These calculated values have been blurred a little, so none is exact

monoclinic hafnium(IV) oxide, barium atom occupying a hafnium lattice site adjacent to a scandium atom occupying a hafnium lattice site by approximate HSE06 hybrid DFT => binding energy (positive if they attract) (Ba_Hf(-2) + Sc_Hf(-1) → Ba_Hf–Sc_Hf(-3)) -0.4 eV